Machine-learning estimates, not calculations

| Formula | Case | Functional | Remark | Transition level above valence band (+1/0) [eV] |
|---|---|---|---|---|
| α-Al2O3 | Ga on Al's site next to Na on Al's site | surrogate HSE06 | shallow levels aren't counted | 0.7 |